{"formula": "monoclinic CaCu₃Ni₉O₁₃", "sg": "C2/c, monoclinic", "case": "at T = 300 K", "xc": "ML-r²SCAN+U", "lattice contribution to thermal conductivity in the isotopically pure limit [W/mK]": 10.7}
{"formula": "SrCrAsO6", "sg": "P2221", "case": "at 300 K", "xc": "ML-r²SCAN+U", "lattice contribution to thermal conductivity in the isotopically pure limit [W/mK]": 2.65}
{"formula": "CsFeCr2O8", "sg": "P-3", "case": "at 300 K", "xc": "ML-r²SCAN+U", "lattice contribution to thermal conductivity in the isotopically pure limit [W/mK]": 1.41}
{"formula": "GdBe3As3", "sg": "R-3", "xc": "ML-r2SCAN meta-GGA", "lattice contribution to the thermal conductivity at 300 K (directional average, single isotope per element, r2SCAN + BTE) [W/mK]": 8.6}
{"formula": "monoclinic TlCuZn₁₀S₁₂", "sg": "Cm, monoclinic", "xc": "ML-r2SCAN meta-GGA", "lattice contribution to the thermal conductivity at 300 K (directional average, single isotope per element, r2SCAN + BTE) [W/mK]": 8.0}
{"formula": "monoclinic LaPtI₄", "sg": "C2/c, monoclinic", "case": "at T = 300 K", "xc": "ML-r²SCAN+rVV10", "lattice contribution to thermal conductivity in the isotopically pure limit [W/mK]": 0.60}
{"formula": "RbFe3(SO4)2(OH)6", "sg": "R-3m", "case": "at 300 K", "xc": "ML-r²SCAN+U", "lattice contribution to thermal conductivity in the isotopically pure limit [W/mK]": 2.55}
{"formula": "monoclinic KRb₈Ta₆AuI₄O₃₁", "sg": "P2₁/c, monoclinic", "case": "at T = 300 K", "xc": "ML-r2SCAN meta-GGA", "lattice contribution to thermal conductivity in the isotopically pure limit [W/mK]": 0.93}
{"formula": "KBiZnTe3", "sg": "P21/m", "case": "temperature: 300", "xc": "ML-r²SCAN+rVV10", "lattice contribution to the thermal conductivity at 300 K (directional average, single isotope per element, r2SCAN + BTE) [W/mK]": 0.76}
{"formula": "monoclinic FeTaO₄", "sg": "P2/c, monoclinic", "case": "at T = 300 K", "xc": "ML-r2SCAN meta-GGA", "lattice contribution to thermal conductivity in the isotopically pure limit [W/mK]": 8.8}
{"formula": "monoclinic AsO₂Cl", "sg": "Cc, monoclinic", "xc": "ML-r2SCAN meta-GGA", "lattice contribution to the thermal conductivity at 300 K (directional average, single isotope per element, r2SCAN + BTE) [W/mK]": 2.56}
{"formula": "Sr3WO6", "sg": "R-3", "xc": "ML-r2SCAN meta-GGA", "lattice contribution to the thermal conductivity at 300 K (directional average, single isotope per element, r2SCAN + BTE) [W/mK]": 5.6}
{"formula": "Nd2CuGe2O8", "sg": "P-1", "case": "at 300 K", "xc": "ML-r2SCAN meta-GGA", "lattice contribution to thermal conductivity in the isotopically pure limit [W/mK]": 3.8}
{"formula": "orthorhombic HfNF", "sg": "Imma, orthorhombic", "case": "at T = 300 K", "xc": "ML-r2SCAN meta-GGA", "lattice contribution to thermal conductivity in the isotopically pure limit [W/mK]": 6.9}
{"formula": "CuLaSnS4", "sg": "Imma", "case": "at 300 K", "xc": "ML-r2SCAN meta-GGA", "lattice contribution to thermal conductivity in the isotopically pure limit [W/mK]": 1.97}
{"formula": "rhombohedral In₆Sr₃Pb₃Cu₆Sn₆Sb₂Se₃₂", "sg": "R3, rhombohedral", "xc": "ML-r2SCAN meta-GGA", "lattice contribution to the thermal conductivity at 300 K (directional average, single isotope per element, r2SCAN + BTE) [W/mK]": 0.35}
{"formula": "cubic Cu₂MoTe₄", "sg": "I4̄3m, cubic", "case": "temperature: 300", "xc": "ML-r2SCAN meta-GGA", "lattice contribution to the thermal conductivity at 300 K (directional average, single isotope per element, r2SCAN + BTE) [W/mK]": 2.76}
{"formula": "cubic Hg₃CdS₄", "sg": "P4̄3m, cubic", "case": "at T = 300 K", "xc": "ML-r²SCAN+rVV10", "lattice contribution to thermal conductivity in the isotopically pure limit [W/mK]": 0.51}
{"formula": "orthorhombic TlCu₃ZnS₃", "sg": "Pmm2, orthorhombic", "xc": "ML-r2SCAN meta-GGA", "lattice contribution to the thermal conductivity at 300 K (directional average, single isotope per element, r2SCAN + BTE) [W/mK]": 0.66}
{"formula": "hexagonal Be₇NiAl₈Si₈N₂₄", "sg": "P6̄m2, hexagonal", "case": "at T = 300 K", "xc": "ML-r2SCAN meta-GGA", "lattice contribution to thermal conductivity in the isotopically pure limit [W/mK]": 56}
{"formula": "triclinic Ra₂MgPuO₆", "sg": "P1, triclinic", "case": "at T = 300 K", "xc": "ML-r²SCAN+U", "lattice contribution to thermal conductivity in the isotopically pure limit [W/mK]": 2.64}
{"formula": "orthorhombic Li₂ZnPtTi₂O₈", "sg": "P2₁2₁2₁, orthorhombic", "case": "at T = 300 K", "xc": "ML-r2SCAN meta-GGA", "lattice contribution to thermal conductivity in the isotopically pure limit [W/mK]": 5.2}
{"formula": "Zn2Si2As3P", "sg": "C2", "xc": "ML-r2SCAN meta-GGA", "lattice contribution to the thermal conductivity at 300 K (directional average, single isotope per element, r2SCAN + BTE) [W/mK]": 21.6}
{"formula": "monoclinic Cu₅ScO₄", "sg": "C2, monoclinic", "case": "at T = 300 K", "xc": "ML-r2SCAN meta-GGA", "lattice contribution to thermal conductivity in the isotopically pure limit [W/mK]": 3.03}